Approximate values from a learned model for possibly hypothetical materials (not calculations):

Formula; Space group; Theory; Phonon cut-off frequency ν_max [1/cm]
BaGaAs; C2/m; ML-r2SCAN+rVV10; 230
Ba3La3(BO3)5; P63mc; ML-r²SCAN; 1373
Bi2O(SO4)2; P41212; ML-r²SCAN; 1271
Sr₂CdSe₃; Fdd2; ML-r²SCAN; 208
La₂Ni(SO₄)₂(TeO₃)₂; P1̄; ML-r2SCAN+U; 1211
ScSi₇Mo₆Pt; P2₁/m; ML-r²SCAN; 469
Sr₂Gd(CO₃)₂F₃; Pbcn; ML-r²SCAN; 1589
Pt₂GeS₆; Pma2; ML-r2SCAN+rVV10; 399
Mn₂Ge₂OsO₈; P2₁/c; ML-r2SCAN+U; 861
Si₂H₆AlBr₃Se; Pbcm; ML-r2SCAN+rVV10; 2327
BiCu₃O₂(SO₃)₂I; Pmmn; ML-r2SCAN+rVV10; 1112
LuAg3S3; R-3; ML-r²SCAN; 316